Properties predicted by machine learning for materials that may not exist:

## (10-10)-oriented Au2Ga6Cd9La5 surface (P6_3/mmc)
ML-r²SCAN results
electron work function: 3.46 eV

## (011)-oriented Sc4C2Sb surface (Cmcm)
ML-r²SCAN results
electron work function: 3.23 eV

## AgBiSn2Se4 (P2/m), (20-1) surface
ML-r²SCAN+rVV10 results
electron work function: 4.28 eV

## Ta6Al7 (R-3m), (01-12) surface
ML-r²SCAN results
electron work function: 4.23 eV

## (01-12)-oriented BiNi12Cd3Zn3 surface (P3m1)
ML-r²SCAN results
electron work function: 4.41 eV

## (113)-oriented AlCoPt2 surface (P4/mmm)
ML-r²SCAN results
electron work function: 4.76 eV

## (100)-oriented Pd2YSi surface (Pnma)
ML-r²SCAN results
electron work function: 2.81 eV

## Mg3WP4 (P1), (001) surface
ML-PBEsol results
electron work function: 4.37 eV

## (100)-oriented Ga11Mg2Y6 surface (Cmmm)
ML-r²SCAN results
electron work function: 3.83 eV

## (11-24)-oriented TlAuLa surface (P6_3/mmc)
ML-r²SCAN results
electron work function: 3.30 eV

## (131)-oriented MoNb3Hf2C6 surface (C2/m)
ML-r²SCAN results
electron work function: 3.55 eV

## Ta8Sb3Se2S3 (Pmn21), (120) surface
ML-r²SCAN results
electron work function: 4.21 eV

## (001)-oriented SnW5B2 surface (I4/mcm)
ML-r²SCAN results
electron work function: 4.46 eV

## Ni4Zn5 (I4/mmm), (110) surface
ML-r²SCAN results
electron work function: 4.58 eV

## (321)-oriented Ir7Mg4As6 surface (Im-3m)
ML-PBEsol results
electron work function: 4.29 eV

## (10-1)-oriented Cu4TiAs2P2 surface (P2/m)
ML-r²SCAN+rVV10 results
electron work function: 4.95 eV

## (111)-oriented RhSi2 surface (Fm-3m)
ML-r²SCAN+rVV10 results
electron work function: 5.06 eV

## KLaGaC6 (P-3m1), (01-16) surface
ML-r²SCAN+rVV10 results
electron work function: 2.62 eV

## (112)-oriented Pd5GeSb surface (P4/mmm)
ML-r²SCAN results
electron work function: 4.77 eV

## Ca2Ag4In5 (Immm), (123) surface
ML-r²SCAN results
electron work function: 3.89 eV

## (210)-oriented Co2MnTa surface (Fm-3m)
ML-r²SCAN results
electron work function: 4.13 eV

## Sc2Ga (P63/mmc), (10-12) surface
ML-r²SCAN results
electron work function: 3.55 eV

## ScMoGaGe3 (C2), (110) surface
ML-r²SCAN results
electron work function: 4.32 eV

## (11-20)-oriented Ti5As3N surface (P6_3/mcm)
ML-r²SCAN results
electron work function: 4.28 eV